Machine-learning estimates for possibly hypothetical materials:

ML-r2SCAN+rVV10 with HSE06 band edges run on I-42d ZnSnAs2(100) on Pm-3m BaZrO3(100), fit 3 finished: valence offset (film less substrate) = 2.60 eV